Surrogate-model predictions

At the estimated r2SCAN+rVV10 level, Pbam Ti9Se2(100) on Im-3m Mo(100) shows a work of separation W_sep of 5.44 J/m2.
At the estimated r2SCAN+rVV10 level, the BaNbO3(111)/TbPO4(110) interface (remark: this method failed a lab check: work of separation) shows a work of separation W_sep of 1.8 J/m2.
At the estimated r2SCAN+rVV10 level, the Ba2ZnSb2(010)/SrCN2(11-20) interface shows a work of separation W_sep of 0.66 J/m2.
According to estimated r2SCAN+rVV10, P6/mmm SrAg5(0001) on Im-3m Li(111) has a work of separation W_sep of 1.66 J/m2.
According to estimated r2SCAN+rVV10, the Tm(10-10)/AlP(110) interface (remark: this method failed a lab check: work of separation) has a work of separation W_sep of 2.43 J/m2.
According to estimated r2SCAN+rVV10, the cubic La(100)/rhombohedral LaAlO3(01-12) interface (remark: this method failed a lab check: work of separation) has a work of separation W_sep of 1.48 J/m2.
According to estimated r2SCAN+rVV10, I-4 Zr3Te(100) on P21/m ZrTe3(001) has a work of separation W_sep of 2.06 J/m2.
According to estimated r2SCAN+rVV10, the BaNb4O6(001)/LaMg2(100) interface has a work of separation W_sep of 2.61 J/m2.
At the estimated r2SCAN+rVV10 level, the Ag(110)/Bi2O2S(110) interface (remark: this method failed a lab check: work of separation) shows a work of separation W_sep of 0.84 J/m2.
According to estimated r2SCAN+rVV10, the PdGa(100)/BaAgSb(10-10) interface (remark: this method failed a lab check: work of separation) has a work of separation W_sep of 1.2 J/m2.
According to estimated r2SCAN+rVV10, P63/mmc C(0001) on P-3m1 Li2CeP2(0001) (remark: this method failed a lab check: work of separation) has a work of separation W_sep of 0.31 J/m2.
According to estimated r2SCAN+rVV10, P-6m2 MoP(10-11) on Pm-3m Sc3InN(111) has a work of separation W_sep of 3.47 J/m2.
According to estimated r2SCAN+rVV10, Pm-3m LaSn3(110) on Pm-3m HoTl(100) has a work of separation W_sep of 2.33 J/m2.
At the estimated r2SCAN+rVV10 level, the YZn(100)/Rb2HgO2(001) interface (remark: this method failed a lab check: work of separation) shows a work of separation W_sep of 0.64 J/m2.
According to estimated r2SCAN+rVV10, the PrCd(110)/HfSe3(001) interface (remark: this method failed a lab check: work of separation) has a work of separation W_sep of 1.95 J/m2.
At the estimated r2SCAN+rVV10 level, Pm-3m ThTe(111) on P42/mnm TiO2(101) (remark: this method failed a lab check: work of separation) shows a work of separation W_sep of 2.81 J/m2.